Values estimated by a neural network:

BeSiN2 (space group Pna21), Li on Be's site | ML-DD-RSH-CAM (remark: further charges may be stable) | transition level above valence band (0/-1): 1.47 eV
CuMoO2 (space group R-3m), O vacancy | ML-r2SCAN with HSE06 band edges (remark: further charges may be stable) | transition level above valence band (0/-1): 1.72 eV
PmP2O6Br (space group C2/m), magnesium-on-promethium substitution (Mg_Pm) | ML-r2SCAN with HSE06 band edges (remark: further charges may be stable; 4f levels left out) | transition level above valence band (0/-1): 1.69 eV
mullite-type Bi2Al4O9, erbium-on-bismuth substitution (Er_Bi) | ML-r2SCAN with HSE06 band edges (remark: further charges may be stable; 4f levels left out) | transition level above valence band (0/-1): 3.88 eV